formula & symmetry & functional & R at λ = 550 nm [%] \\
\hline
As2CTa2 & No. 119 & ML-r2SCAN meta-GGA & 46 \\